Learned estimates of DFT results for real and hypothetical materials (not simulated directly)

ML-r2SCAN on a learned potential's paths gives O interstitial migration in PtSnO₄ [Cmmm] (path: the easiest) a migration barrier E_m of 1.06 eV. ML-HSE06 on a learned potential's paths predicts that Ba interstitial migration in Ba₂CoGe₂O₇ [P-42₁m] (ion charge: 2, path: the easiest) has a migration barrier E_m of 0.71 eV.